Predictions of a model fitted to DFT for known or invented materials (not calculations)

Calculations on Al2Sn2S5 (space group Pna21) with ML-r²SCAN yield a F_vib(100 K) of 36.7 meV/atom. Calculations on trigonal zinc hydroxide fluoride (space group P3m1) with ML-r²SCAN yield a F_vib(50 K) of 120.5 meV/atom. Calculations on Cs6InAs3 (space group P21/m) with ML-r2SCAN+rVV10 yield a stiffness coefficient c11 of 29 GPa. With ML-r²SCAN, we obtain for Rh4Ru2In2B (space group I4/mmm) a 550 nm reflectance of 62.1 %. Calculations on orthorhombic Sc8RuBi2 (space group Immm) with ML-r²SCAN yield a dielectric loss factor ε″ at 633 nm wavelength of 14.6. Calculations on monoclinic LaAg3P2S8(1 1 0) (space group C2/c) with ML-r²SCAN yield an isotropic surface stress f (tensile positive) of 0.06 N/m. With ML-r²SCAN, we obtain for Co5Ru6Rh9 (space group Im-3m) (remark: probably metallic, and in good metals electrons carry most of the heat) a minimum lattice thermal conductivity of 1.31 W/mK. Calculations on monoclinic LuZrF7 (space group P2_1) with ML-HSE06 yield a below-gap reflectance of 0.0372. Calculations on monoclinic Ti2Pt3Au2 (space group C2/m) with ML-r²SCAN yield an optical dielectric constant (real part, 633 nm) of 11.8. With ML-r²SCAN, we obtain for monoclinic Ag2ZnSiTeSe3 (space group Cm) (absolute temperature 300 K) a lattice thermal diffusivity αL of 0.40 mm²/s. Calculations on tetragonal FeNi4Ge3 (space group P4/mmm) with ML-r²SCAN yield a saturation magnetization of 0.010 T. Calculations on WCo4Al5 (space group Pmm2) with ML-r²SCAN yield a shear wave velocity of 3.94 km s⁻¹. Calculations on rhombohedral NdBi3(BO3)4 (space group R32) with ML-r2SCAN+U and HSE06 yield a k²_max (thickness-shear mode) of 14.9 %. With ML-r2SCAN+rVV10 and r2SCAN, we obtain for Sr2TeF2 (space group I4/mmm) a conduction-band polaron binding energy of 93 meV. Calculations on hexagonal Nb4W9Se14 (space group P6_3/m) with ML-r²SCAN yield an elastic modulus of 79 GPa. Calculations on SrCuZrAl (space group R3m) with ML-r²SCAN yield an interband part of Im ε(ω) at a photon energy of 1 eV of 29.0.